| Formula | Space group | Case | Theory | Remark | Result |
|---|---|---|---|---|---|
| Ta3Be/a-HfO2 gate stack, interfacial oxygen 7 nm⁻² | - | - | ML-r2SCAN | a learned potential made the glass; this method failed a lab check | effective work function of the metal on the dielectric 3.9 eV |
| rhombohedral Ti7Nb24Pt | R3m | - | ML-PBEsol | - | compression modulus 168 GPa |
| tetragonal SrSn2Bi | P4/mmm | - | ML-r2SCAN+rVV10 | - | estimated band gap 0.0 eV |
| tetragonal Ba4TiAs4 | P4_2/nmc | (001)-oriented surface, from the bulk band edges | ML-r2SCAN+rVV10 | - | valence band maximum below the vacuum level 2.9 eV |
| film of a-Al0.9Y0.1O1.5 on GaN | - | - | ML-r2SCAN with hybrid band edges | a learned potential made the glass; this method failed a lab check | electron tunneling barrier 2.4 eV |
| orthorhombic Ca4Pd3Zn | Pmm2 | (001)-oriented surface | ML-r2SCAN | - | vacuum work function 2.6 eV |
| Si0.0625Ge0.9375/Hg0.375Zn0.625S0.5Se0.5 on GaAs(110) | - | - | ML-HSE06 + spin-orbit coupling | this method failed a lab check | conduction band step from Si0.0625Ge0.9375 to Hg0.375Zn0.625S0.5Se0.5 -0.5 eV |
| amorphous Ti56P36Hf8 oxide | - | - | ML-r2SCAN+rVV10 | a learned potential made the glass | elastic modulus 83 GPa |
| film of Ti3InN(100) [Pm-3m] on Ga2O3(0001) [R-3c] | - | - | ML-r2SCAN+rVV10 with HSE06 band edges | this method failed a lab check | n-type Schottky barrier 0.4 eV |
| tetragonal HfSnS | P4/nmm | - | ML-r2SCAN | - | room-temperature resistivity 34 μΩ cm |
| Hf5ZrZn2N2 | P4132 | - | ML-r2SCAN | - | shear modulus of elasticity 91 GPa |
| monolayer SnS2 on ZrC(100) | - | - | ML-r2SCAN+rVV10 | - | ideal work of separation (unrelaxed) 0.9 J m-2 |
| Ca5Ge2As6 | Pbam | (100) surface, from the bulk band edges | ML-r2SCAN+rVV10 | - | valence band maximum below the vacuum level 3.0 eV |
| nitrogen in gold at 500 K | - | - | ML-r2SCAN | - | ΔG_seg at grain boundaries -0.3 eV |
| monoclinic CuAuSe | C2/m | (31-1)-oriented surface | an ML model of the study of adsorption in HSE06+D4 (starting from r2SCAN's structures) | - | E_ads(O) from HSE06+D4 2.3 eV |
| monoclinic BaSeS3 | P2_1/m | evaluated at temperature T = 300 K | ML-r2SCAN+rVV10 | - | lattice thermal conductivity κ_pure of isotopically pure material 1.0 W/(m·K) |
| amorphous S87Si13 oxide | - | - | ML-r2SCAN+rVV10 | a learned potential made the glass | elastic modulus 42 GPa |
| monoclinic ScHfCS | C2/c | (10-1)-oriented surface | ML-r2SCAN | - | surface formation energy 1.2 J m-2 |
| hexagonal tin diselenide | P6_3mc | Li replacing Sn (Li_Sn) | an ML model of the study of a defect (r2SCAN+rVV10, against HSE06's band edges) | further charges may be stable | E_form (mid-gap Fermi level, growth conditions favoring the defect) 1.2 eV |
| melt-quenched amorphous In-Al-Zn-Sn-O (cation ratio In:Al:Zn:Sn = 65:22:7:6) | - | - | ML-r2SCAN | a learned potential made the glass | static relative permittivity 14 |
| Ir3PdPt3Rh5 | Pm-3m | neutral Pt vacancy, Pt-rich | ML-r2SCAN | - | defect formation enthalpy ΔHf 1.6 eV |
| cubic gallium phosphide | F-43m | Mg replacing Ga (Mg_Ga) | ML-r2SCAN with HSE06 band edges | further charges may be stable | acceptor ionization energy (−/0) 0.0 eV |
| Si1−xGex (x = 0.90625)–Si1−xGex (x = 0.25) heterointerface, coherently strained to (001)-oriented In0.0625Ga0.9375As | - | - | ML-HSE06 + spin-orbit coupling | this method failed a lab check | valence band step from Si0.75Ge0.25 to Si0.09375Ge0.90625 0.4 eV |
| orthorhombic WCoB | Imma | (001)-oriented surface | ML-r2SCAN | - | surface formation energy 3.6 J m-2 |